# Machine-learning estimates for real and hypothetical materials

compound, symmetry, case, functional, remark, result
hexagonal LaAg₃(CN)₆·3H₂O, P6₃/mcm, -, ML-r2SCAN+rVV10, -, compression modulus 38 GPa
cubic ZnSe, F4̄3m, Er substituting for Zn (Er_Zn), ML-r2SCAN with HSE06 band edges, further charges may be stable; 4f levels left out, (+1/0) donor level above the valence band 2.4 eV